Estimated by a model fitted to DFT

Compound  Theory  Remark  Work of separation W_sep [J m⁻²]
P6_322 nickel nitride (0001)/Cmcm zirconium pentatelluride (010) interface  ML-predicted r2SCAN+rVV10  -  1.47
magnesium (0001) on an yttrium disilicate (110) (thortveitite type) substrate  ML-predicted r2SCAN+rVV10  this method failed a lab check: a work of adhesion's change between two substrates  0.82
Pm-3m VTc(110) on F-43m AlSb(110)  ML-predicted r2SCAN+rVV10  this method failed a lab check: work of separation  2.75
P6422 TaSi2(10-10) on R-3m KLaTe2(10-14)  ML-predicted r2SCAN+rVV10  this method failed a lab check: work of separation  1.17
hafnium (0001) on a lanthanum aluminate (10−10) (rhombohedral perovskite type) substrate  ML-predicted r2SCAN+rVV10  this method failed a lab check: a work of adhesion's change between two substrates  2.38
P4/mmm BaNb4O6 (001)/Fm-3m ThGe (100) interface  ML-predicted r2SCAN+rVV10  -  2.12
I41/amd Sn(101) on P6/mmm YCu5(0001)  ML-predicted r2SCAN+rVV10  -  2.3
Fm-3m silver (100)/R-3m SrSn2As2 (0001) interface  ML-predicted r2SCAN+rVV10  -  1.05
Pm-3m SmRh (111)/P3_121 germanium dioxide (01-11) interface  ML-predicted r2SCAN+rVV10  this method failed a lab check: work of separation  3.46
Fm-3m lithium selenide (110)/Ama2 Sr2GeSe4 (010) interface  ML-predicted r2SCAN+rVV10  -  0.7
I4/mmm Y2BiO2 (101)/I4_1/a calcium molybdate (001) interface  ML-predicted r2SCAN+rVV10  this method failed a lab check: work of separation  1.08
Pnma CoB(110) on Pnma SrCO3(001)  ML-predicted r2SCAN+rVV10  this method failed a lab check: work of separation  1.15
Im-3m sodium (110)/P-3m1 palladium ditelluride (0001) interface  ML-predicted r2SCAN+rVV10  -  1.22
P6/mmm titanium diboride (10-11)/Pnma distrontium germanide (010) interface  ML-predicted r2SCAN+rVV10  this method failed a lab check: work of separation  1.77
Pmmn ruthenium diboride (001)/I4/mmm molybdenum disilicide (101) interface  ML-predicted r2SCAN+rVV10  -  3.75
Pm-3m YbIn (111)/Pm-3m HoTl (110) interface  ML-predicted r2SCAN+rVV10  -  1.88
Fm-3m dysprosium dihydride (110)/P2/c indium tantalate (110) interface  ML-predicted r2SCAN+rVV10  this method failed a lab check: work of separation  2.66
thallium (0001) on a silica (100) (rutile structure) substrate  ML-predicted r2SCAN+rVV10  this method failed a lab check: a work of adhesion's change between two substrates  0.45
Pmc2_1 ScAlN2 (110) [wurtzite (10-10)]/P3_221 silica (10-11) interface  ML-predicted r2SCAN+rVV10  -  2.67
Pbcm TlF(001) on P42/mnm MgF2(100)  ML-predicted r2SCAN+rVV10  -  0.24
I4/mcm Ta2Ni (101)/C2/m CuAl (001) interface  ML-predicted r2SCAN+rVV10  -  4.41
I4/mcm dihafnium silicide (211)/Fm-3m ytterbium (100) interface  ML-predicted r2SCAN+rVV10  -  2.1
Fm-3m zirconium carbide (100)/P2/c scandium tantalate (110) interface  ML-predicted r2SCAN+rVV10  this method failed a lab check: work of separation  1.37
Pm-3m PrCd(111) on P6/mmm YB2(10-11)  ML-predicted r2SCAN+rVV10  -  2.11